Output of a DFT surrogate for materials that may not exist (not simulated directly)

BaSrCaBr₆ in P3̄1c, #163 / ML-HSE06 / predicted band gap 5.9 eV
La₂Mn₅ZnCo₂O₁₈ in R3̄, #148 / ML-r²SCAN+U / hole mass 6 m_e